Machine-learning estimates, not calculations

Within surrogate HSE06, the Fe_i–Fe_Hf pair in HfO2 in Pca21 is found to have a pair binding energy (Fe_Hf[1-] + Fe_i[2+] ⇌ (Fe_Hf-Fe_i)[1+], energy cost of separating the pair) of 1.03 eV.